{"formula": "rhombohedral ordered Ga₀.₅Al₀.₅As", "sg": "No. 160", "case": "substitutional magnesium on the aluminum site, at the allowed chemical potentials that minimize its formation energy", "xc": "ML-r2SCAN with HSE06 band edges", "remark": "further charges may be stable", "energy of defect formation with the Fermi level at the gap centre [eV]": 0.34}